Predictions of a model fitted to DFT for real and hypothetical materials (not calculations)

P-3m1 Hf2N2S(01-11) on Pnnm FeSe2(010) by ML-r²SCAN+rVV10 with HSE06 band edges => VBM of Hf$_2$N$_2$S relative to FeSe$_2$ -0.28 eV
yttrium monoselenide (P$\bar{6}$m2, #187), neutral missing selenium atom ($\mathrm{V_{Se}}$), in the selenium-rich limit by ML-r²SCAN+rVV10 => energy of formation 4.86 eV
orthorhombic MgGeN$_2$ (100)/paraelectric BaAl$_2$O$_4$ (0001) heterostructure by ML-r²SCAN+rVV10 with HSE06 band edges => VBM of MgGeN$_2$ relative to BaAl$_2$O$_4$ 1.71 eV
V (110) contact to monolayer MoS$_2$ by ML-r²SCAN+rVV10 with HSE06 band edges (remark: this method failed a lab check) => n-type Schottky barrier 0.90 eV
crystalline AgZr on amorphous HfO2 by ML-r2SCAN meta-GGA (remark: a learned potential made the glass) => unrelaxed work of separation 2.89 J m⁻²
Cl$_8$Ga$_2$KNa (R$\bar{3}$, #148) by ML-r²SCAN and r²SCAN+rVV10 => optical permittivity ε$_{opt}$ 2.58
Sc3RuC4 on Si(001), with segregated Ir by ML-r2SCAN meta-GGA => specific interfacial energy 0.01 J m⁻²
Ga$_{0.3125}$In$_{0.6875}$As/Cd$_{0.8125}$Hg$_{0.1875}$Se heterostructure, pseudomorphic on InP(001) by ML-HSE06 + spin-orbit coupling (remark: this method failed a lab check) => VBM of In$_{0.6875}$Ga$_{0.3125}$As relative to Hg$_{0.1875}$Cd$_{0.8125}$Se 0.57 eV